Estimates, from a fitted model

Columns: ML-estimated Debye characteristic temperature [kelvin]; ML-estimated formation enthalpy [eV/atom]; ML-estimated polycrystalline bulk modulus [GPa]
Li0.88Nb3N2.65O1.35: 454 -1.62 216
Ti0.85Pb15C0.15O17: 180 -1.32 34.6
GdPd2Sn: 203 -0.91 108
Ga3Ru2 (P-4c2, no. 116): 403 -0.41 179
C0.99N0.01 (P63/mmc, no. 194): 882 -0.01 106
zirconium monogermanide: 416 -0.92 130
MnCu3Se4: 216 -0.32 52
WGe: 398 -0.01 227
La0.97Dy0.03Ni2As2: 309 -0.88 94
Si4Gd4Ru: 316 -0.89 91
CsTe2: 122 -0.70 14.2
GdFe6Ge6: 435 -0.28 147
ZrNiP: 448 -1.21 169
Rb5Ga12Au (P21, no. 4): 214 -0.25 31.8
La0.6Lu0.4As: 277 -1.62 82
Fe2GeP2: 539 -0.40 140
Nb5PSn2: 315 -0.50 173
NbScGe: 365 -0.75 119
NiAs3: 328 -0.19 109
Eu0.95Fe3.9Os0.1P12 (Im-3, no. 204): 616 -0.58 147
Sr2Cu2Ca(SO)2: 326 -2.08 73
LaSr0.39Ba0.61NiO4: 365 -2.69 122
Al0.1OsO0.9: 356 -0.68 303
Y2Mn4Ge4O17: 490 -2.41 130
Pb1.3Bi0.7Pd: 152 -0.25 69
P0.97Re0.03: 340 -0.07 30.5
SbBS2: 239 -0.39 30.1
Zn2Ag3NbO6: 292 -1.47 121
CeFe2GeC: 378 -0.46 137
In0.9Fe0.1: 163 0.00 50
ErIr10V2: 366 -0.42 291
InSi0.9Ge0.1Se3: 198 -0.57 36.8